Throughout this document, values are a machine-learned model's estimates of what the named functional would produce, not calculations or measurements. Some random noise has been added.

Surrogate HSE06 pair binding energy (neutral charge states, negative if unbound) for one Se atom in place of a host S atom adjacent to an extra Sc atom between lattice sites in bulk 2H-WS2: 0.21 eV.
For reference, the surrogate HSE06 binding energy (drop in energy from two distant neutral defects to one neutral pair) for In on the B sublattice as a nearest neighbour of the Al interstitial in cubic BN is 0.9 eV.
With the surrogate HSE06 functional, the binding energy (neutral pair relative to its separate neutral parts, positive if bound) for bulk 2H-WS2 with O at a site normally held by S sitting right next to the C_S substitutional defect works out to 0.12 eV.
Estimated pair binding energy (energy of the isolated neutral defects minus that of the neutral pair) for the first-neighbour pair formed by substitutional As on the O site and the Li interstitial in tetragonal SrTiO3 (surrogate HSE06): about 2.6 eV.
